Rough figures, taken from calculations and perturbed at random

zinc-blende boron arsenide, vacancy-assisted diffusion of substitutional phosphorus on arsenic sites, q=+1
functional: approximate r2SCAN
remark: r2SCAN's barrier changed by +0.53 eV from the smaller supercell to the larger, so it may not be converged in the cell's size; The final single points moved r2SCAN's barrier by -0.16 eV, so it depends on the k-points, or on which electronic state a run finds; In r2SCAN the search met a form with two or more host atoms on other elements' sites, 4.3 eV under the path's top; In r2SCAN a state with 2 unpaired electrons is lower at the lowest form or the saddle, and no path was calculated in it
migration barrier in all three dimensions: 5.88 eV